Machine-learning estimates, not calculations

ML-estimated r²SCAN+rVV10 gives a film of cubic SmRh (100) on rhombohedral KHoS2 (10-14) (remark: this method failed a lab check: work of separation) a work of separation of 1.61 J/m2.